Values estimated by a neural network (not first-principles results):

Within ML-r2SCAN meta-GGA, CaCF [C2/m] (at 300 K) is found to have a κL (isotopically pure) of 7.0 W/(m K). Cs2OTe2 [Cc] (at 300 K) was studied in ML-r2SCAN+U, where its κL (isotopically pure) equals 0.38 W/(m K). Within ML-r2SCAN+rVV10, Ca2NiZrS5 [P21] (at 300 K) is found to have a κL (isotopically pure) of 1.48 W/(m K). Within ML-r2SCAN+rVV10, potassium tungsten sulfide (K8W3S7) [R-3, No. 148] (temp. 300 K) is found to have a κL (isotopically pure) of 0.76 W/(m K).